crystal & space group & case & functional & result \\
\hline
PdHf7Ba8Se21S3(010) slab & Cm & - & ML-r2SCAN & E_surf 0.52 J m-2 \\
Mn2PtSi & F-43m & neutral Pt vacancy, Pt-rich & ML-r2SCAN & defect formation energy 1.24 eV \\
MgNd6S8 & Fm-3m & - & ML-r2SCAN & resistivity ρ at 300 K 27.4 μΩ·cm \\
cubic K2Pt(111)/tetragonal CuInS2(110) heterojunction & - & - & ML-r2SCAN+rVV10 with HSE06 band edges & VBM of K2Pt relative to CuInS2 0.31 eV \\
yttrium hexaboride (YB6) & Pm-3m & (110)-oriented surface & ML-r2SCAN & E_surf 1.72 J m-2 \\
Pu3K5O12 & P-62m & - & ML-HSE06 & estimated energy gap 2.08 eV \\
TlNbB & Cmcm & - & ML-PBEsol & modulus of rigidity 48.7 GPa \\
PdFe2NiO6(11-20) slab & R3 & from the bulk band edges & ML-HSE06 & ionization potential (IP) 7.78 eV \\